Surrogate-model predictions

ML-estimated r2SCAN+rVV10 gives the P4/mmm SrNb₄O₆(001)/P4/mcc TaTe₄(100) interface a work of separation of 1.1 J m-2.
ML-estimated r2SCAN+rVV10 predicts that the P6₃/mmc Tl(101̄1)/P3̄m1 Li₂CeP₂(0001) interface (remark: this method failed a lab check: work of separation) has a work of separation of 0.6 J m-2.
ML-estimated r2SCAN+rVV10 predicts that the P4̄m2 CdZnTe₂(112) [zincblende (110)]/C2/m Zn₂V₂O₇(110) interface has a work of separation of 0.4 J m-2.
ML-estimated r2SCAN+rVV10 gives the P6₃/mmc Ti₃Al(0001)/P6₃/mmc Tb(0001) interface a work of separation of 2.9 J m-2.
ML-estimated r2SCAN+rVV10 gives the P6₃/mmc Pm(0001)/P6₃/mmc Na₃P(101̄0) interface (remark: this method failed a lab check: work of separation) a work of separation of 1 J m-2.
ML-estimated r2SCAN+rVV10 gives the Fm3̄m Pt(110)/I4₁/amd Mo₂N(001) interface a work of separation of 4 J m-2.
ML-estimated r2SCAN+rVV10 predicts that the Pmmn RuB₂(001)/Fm3̄m Mg₂Sn(110) interface (remark: this method failed a lab check: work of separation) has a work of separation of 2.7 J m-2.
ML-estimated r2SCAN+rVV10 predicts that Fd-3m HfW2(111) on F-43m CuCl(110) (remark: this method failed a lab check: work of separation) has a work of separation of 2.6 J m-2.
ML-estimated r2SCAN+rVV10 gives the Fm3̄m Pt(111)/Pn3̄m SiC₂N₄(110) interface (remark: this method failed a lab check: work of separation) a work of separation of 0.4 J m-2.
ML-estimated r2SCAN+rVV10 predicts that the P3̄m1 Ta₂C(011̄1)/P4₂/n Zr₃Ge(100) interface has a work of separation of 3.5 J m-2.
ML-estimated r2SCAN+rVV10 gives the Fm3̄m TiN(100)/P4/mmm MnGa(001) interface a work of separation of 2.5 J m-2.
ML-estimated r2SCAN+rVV10 predicts that a Ta(110)/cubic perovskite-type KTaO₃(110) stack (remark: this method failed a lab check: a work of adhesion's change between two substrates) has a work of separation of 1.9 J m-2.
ML-estimated r2SCAN+rVV10 gives the I4/mmm In(110)/Cmc2₁ MoP₂(111) interface a work of separation of 1.6 J m-2.
ML-estimated r2SCAN+rVV10 predicts that Pm-3m MgAg(100) on Pmn21 Cu2CdSiSe4(010) (remark: this method failed a lab check: work of separation) has a work of separation of 0.9 J m-2.
ML-estimated r2SCAN+rVV10 gives Ca(001) on CaO(001) (rock salt structure) (remark: this method failed a lab check: a work of adhesion's change between two substrates) a work of separation of 0.5 J m-2.
ML-estimated r2SCAN+rVV10 predicts that the Fm3̄m ScSe(100)/Pbam Ru₅Si₃(010) interface has a work of separation of 2.6 J m-2.
ML-estimated r2SCAN+rVV10 gives the P2₁/c Co₂Al₉(001)/P3̄m1 TiSe₂(0001) interface a work of separation of 1.1 J m-2.
ML-estimated r2SCAN+rVV10 gives the Fd3̄m ScNi₂(111)/Pm3̄m CuAu₃(100) interface a work of separation of 3.7 J m-2.
ML-estimated r2SCAN+rVV10 predicts that the Fd3̄m Bi₂Ir₂O₇(100)/Fm3̄m TaC(100) interface has a work of separation of 2 J m-2.
ML-estimated r2SCAN+rVV10 predicts that the R3̄m BaSiF₆(112̄0)/P3̄m1 La₂O₂S(0001) interface has a work of separation of 0.5 J m-2.
ML-estimated r2SCAN+rVV10 predicts that Ibam Ba2ZnBi2(011) on Pnma MoO3(100) has a work of separation of 1.6 J m-2.
ML-estimated r2SCAN+rVV10 gives Pm-3m TbHg(111) on Fm-3m Mg2Ge(110) (remark: this method failed a lab check: work of separation) a work of separation of 1.7 J m-2.
ML-estimated r2SCAN+rVV10 predicts that P4/mmm MnAl(001) on Pm-3m TmMg(100) has a work of separation of 2.8 J m-2.
ML-estimated r2SCAN+rVV10 predicts that the Fm3̄m Co(111)/R3̄m PdCoO₂(011̄2) interface has a work of separation of 2.8 J m-2.